Estimates, from a fitted model

For each compound: ML-estimated formation enthalpy [eV per atom]; ML-estimated bulk modulus [GPa]; ML-estimated average atomic volume [Å^3]; ML-estimated linear thermal expansion coefficient [ppm/K]
Sr2GeO4, -2.86 88 15.0 11.3
TmHO, -2.54 119 11.8 11.6
B2Te3, 0.06 23.2 25 14.4
Te4Sb3, -0.12 36.1 32 16.1
VB2N4, -0.75 98 10.4 8.1
PrY2BrO4, -3.65 86 17.2 11.5
Pb2IOF, -1.45 31.8 24 22.3
BaHg2WO6, -1.84 80 15.3 12.0
V0.95Ta0.05N0.83, -1.12 264 9.4 8.7
RbBaTbH6, -0.56 28.9 16.3 18.4
V3Te, -0.28 164 14.9 9.7
NbSb, -0.38 132 21 8.6
Zr0.06Hf0.94SiO4, -3.56 247 10.8 3.3
monoclinic Ag2OsO3 (C2/m), -0.66 117 13.1 8.4
Ni2.99Sn0.01O4 (I41/amd), -1.13 171 9.6 10.7
Ce2MnAs3, -1.27 74 23 14.3
Eu3Mn3Rh2S2F14, -2.86 73 14.3 13.0
Yb4OsO8, -3.06 169 12.6 7.8
Sr2PbBr4Cl2, -2.04 28.1 30 27.2
Sn4S, -0.24 47.4 27 17.5
rubidium tetrafluoridobromate(III) (RbBrF4), -1.68 14.8 18.9 47.1
dithallium triselenide (Tl2Se3), -0.23 22.2 28 20.4
Cr2GeO4, -2.06 133 11.1 8.4
Ti3S, -0.89 141 15.4 10.4
trigonal Ni0.87Co0.15O2 (P-3m1), -0.87 79 10.4 11.0
Ag2MoO3, -1.18 107 13.3 10.3
Pt5Au6, 0.02 220 16.0 10.9
cesium bromodichloride (CsBrCl2), -1.27 9.0 35 48.9
K2S7, -0.58 12.6 27 35.0
W3Ru, 0.05 324 15.3 6.3
InGe, 0.03 48.5 25 14.5